Estimates for ideal, clean interfaces

Compound, Functional, Ideal work of separation [J/m^2]
Ba3In2O6 (001) with a Ba3P4 (100) overlayer, surrogate r2SCAN+rVV10, 0.68